Estimates, from a fitted model

Columns: ML-estimated highest phonon frequency [cm^-1]; ML-estimated coefficient of thermal conductivity [W/(cm K)]
YbClSe is 228 0.0201
GdFe<sub>3</sub>Ga<sub>4</sub>O<sub>12</sub> [#155] is 732 0.0443
InClO is 600 0.063
Nd<sub>2</sub>NiSnO<sub>6</sub> is 675 0.0304
ReBr<sub>3</sub> (rhenium tribromide) is 290 0.0124
ErBrO is 522 0.0373
Hf<sub>1.98</sub>Y<sub>0.02</sub>Cd is 174 0.215
CdAgPO<sub>4</sub> is 1059 0.0178
TiI3.94Cl0.06O12 [#2] is 869 0.0131
K<sub>2</sub>PdBr<sub>6</sub> (potassium hexabromopalladate(IV)) is 258 0.0078
BaGe(AsO<sub>4</sub>)<sub>2</sub> is 956 0.0366